Surrogate-model predictions

ordered zinc-blende InGaAs2, Ru hopping between interstitial positions, 1+ charge state by estimated DFT (r2SCAN) -> migration barrier 0.54 eV
GaP (space group F-43m), Ca migration by the interstitial mechanism, zinc-blende, charge +2 by ML-DFT (r2SCAN) -> migration barrier 1.4 eV
monoclinic ZrO2, Ta hopping between interstitial positions, 3+ charge state by ML-estimated hybrid DFT (HSE06) -> migration barrier 2.47 eV
bixbyite Y2O3, P hopping between interstitial positions, 1- charge state by estimated DFT (r2SCAN) -> migration barrier 1.4 eV
MgO, Cl hopping between interstitial positions, 1+ charge state by ML-estimated hybrid DFT (HSE06) -> migration barrier 1.43 eV
monoclinic HfO2, vacancy-assisted diffusion of substitutional As on O sites, 1- charge state by ML-estimated DFT (r2SCAN) -> migration barrier 3.23 eV
SiC (space group P63mc), As migration by the interstitial mechanism, 4H, charge +1 by ML-estimated DFT (r2SCAN) -> migration barrier 2.28 eV
bulk 2H-WSe2, Sb hopping between interstitial positions, neutral charge state by ML-estimated DFT (r2SCAN) -> migration barrier 1.03 eV